- Rb2AuBr in C2, neutral Br vacancy, Br-rich: ML-r2SCAN+rVV10 formation enthalpy 3.86 eV
- Ca2Au3Al2 in Im-3m: ML-DFT-PBEsol bulk elastic modulus 79 GPa
- Gd8ScTi in P4mm, #99: ML-DFT (r2SCAN) E_f 0.07 eV atom⁻¹
- V3Rh contact to AlGaAs2(001): ML-r2SCAN with HSE06 band edges (remark: this method failed a lab check) n-SBH 0.96 eV
- Cd2F9K3Pd in P-3m1, #164: ML-hybrid DFT (HSE06) predicted VBM–CBM gap 3.64 eV
- (0001)-oriented BaIn2P2 surface in P6_3/mmc, #194: ML-DFT (r2SCAN) ionization energy 3.96 eV
- calcium thiogallate in Fddd, #70, zinc at the gallium position: ML-hybrid DFT (HSE06) (remark: further charges may be stable) (0/-) thermodynamic transition level above the valence band edge 0.55 eV
- Ge3LiS5Sb in R3m, #160: ML-HSE06+D3 predicted VBM–CBM gap 1.14 eV
- Y(0001)/monolayer HfSe2 contact: ML-r2SCAN+rVV10 with HSE06 band edges (remark: this method failed a lab check) n-SBH 0.17 eV
- N-terminated ε-Fe2N-type Ta2N(11−21) covered by Al(111): ML-r2SCAN+rVV10 (remark: this method failed a lab check) interface separation energy 2.20 J/m2
- Au2GaInLi4 in P4/mbm, #127: ML-DFT (r2SCAN) electrical resistivity at 300 K 15.2 uOhm cm
- F-43m AlP(110) on Fd-3m Lu2Sn2O7(110): ML-r2SCAN+rVV10 with HSE06 band edges hole barrier from AlP into Lu2Sn2O7 2.17 eV